crystal	symmetry	case	functional	migration energy [eV]
Co5NiS8	F-43m, No. 216	sulfur diffusing interstitially, path: the easiest	ML-r²SCAN+rVV10 on a learned potential's paths	0.47
GdTiO3	Pnma	O migration by the interstitial mechanism, charge: -2, path: the easiest	ML-HSE06 on a learned potential's paths	0.38
In2Se5	C2	Se migration by the vacancy mechanism, charge: -2, path: the easiest	ML-HSE06 on a learned potential's paths	0.84
ScS	Fm-3m, No. 225	vacancy-mediated sulfur self-diffusion, path: the easiest	ML-r²SCAN on a learned potential's paths	2.22
ZnBaO2	Pnma, No. 62	vacancy-mediated zinc self-diffusion, ion charge: 2, path: the easiest	ML-r²SCAN on a learned potential's paths	1.74
Ti4ScP2	P42/mnm, No. 136	vacancy-mediated titanium self-diffusion, path: the easiest	ML-r²SCAN on a learned potential's paths	1.13
Pd3NaSi2	Imma, No. 74	sodium diffusing interstitially, path: the easiest	ML-r²SCAN on a learned potential's paths	0.22
NbCrO5	P1, No. 1	vacancy-mediated niobium self-diffusion, ion charge: 2, path: the easiest	ML-HSE06 on a learned potential's paths	2.18